tetragonal P2SnZn (space group P-4m2), (001) surface plane, from the bulk band edges by ML-DFT-HSE06 => VBM depth below vacuum 5.1 eV
ScGa contact on AlP(110) by ML-DFT-r2SCAN => interface energy E_int -0.3 J m⁻²
monoclinic Ba2LaNbS6 (space group C2/m), migration of the S vacancy, ion charge: -2, path: the easiest by ML-r2SCAN on a learned potential's paths => migration barrier E_m 0.6 eV
Pb0.5Sr0.5TiO3/LaScO3 heterostructure grown on Sr0.5Pb0.5Zr0.25Ti0.75O3(001) by an ML model of a dielectric-dependent hybrid + SOC (remark: this method failed a lab check) => conduction band lineup (LaScO3 measured from Sr0.5Pb0.5TiO3) 2.7 eV
orthorhombic F5KO2W (space group Fmm2), (100) surface plane by ML-r2SCAN+U+rVV10 => specific surface energy 0.2 J m⁻²
LaAsTe3 (space group Pna21) by ML-DFT-r2SCAN (remark: without LO-TO splitting) => highest Γ-point phonon frequency 190 cm⁻¹
orthorhombic NpRb3Se4 (space group Cmmm) by ML-r2SCAN+rVV10 => effective mass of a hole (m*_h) 3.2 mₑ
rhombohedral MoO12Y6 (space group R-3) by ML-DFT-r2SCAN => estimated energy band gap 2.6 eV
Ga2TiAl (space group Fm-3m) by ML-DFT-r2SCAN => electron-phonon resistivity at 300 K 15 μΩ·cm
Sn (space group Fd-3m), dilute Ti solute by ML-DFT-r2SCAN => dissolution energy from the elemental solute 1.6 eV
monoclinic K2N6Re2Th (space group C2/m), (51-1) surface plane, from the bulk band edges by ML-DFT-HSE06 => VBM depth below vacuum 4.4 eV
NbSn2 on 3C-SiC(110) by ML-r2SCAN with HSE06 band edges (remark: this method failed a lab check) => E_c − E_F at the interface 0.5 eV
Ni(001) on top of orthorhombic perovskite-structured YAlO3(010) by ML-r2SCAN+rVV10 with HSE06 band edges => E_c − E_F at the interface 4.0 eV
tetragonal GeNa6O8S (space group I41/amd), neutral Ge vacancy, in the germanium-rich limit by ML-DFT-r2SCAN => formation energy 9.5 eV
trigonal Bi2CN2O2 (space group P-3m1) by ML-DFT-HSE06 => estimated energy band gap 2.7 eV
CsRb2BO3 (space group Pmmn) by ML-DFT-r2SCAN => formation energy from the elements -2.0 eV per atom